| Crystal | Space group | Method | Interband imaginary permittivity ε″ at 0.5 eV |
|---|---|---|---|
| Mg3PtAu2Sc3 | P-62m | ML-r2SCAN | 90 |
| cubic Th₈ZnSn₄ | Pm-3m | ML-r2SCAN | 81 |